Machine-learning estimates, not calculations

compound & system & theory & remark & result \\
\hline
bulk 2H-WSe2 & arsenic in place of one tungsten atom next to fluorine on the selenium site & surrogate HSE06 & shallow levels aren't counted & 0/-1 charge-state transition energy above the VBM 1.36 eV \\
diamond & B on C's site next to interstitial Ni & ML-predicted HSE06 & shallow levels aren't counted & (+1/0) level measured from the valence band maximum 0.24 eV \\